Machine-learning estimates, not calculations

Task: estimate the ML-estimated HSE06 result for a beryllium–manganese defect pair (Be_Hf–Mn_Hf) in o-HfO2 (Pca21, No. 29).
Answer: pair binding energy for Be_Hf^× + Mn_Hf^× → (Be_Hf-Mn_Hf)^× (energy released on pairing) 0.97 eV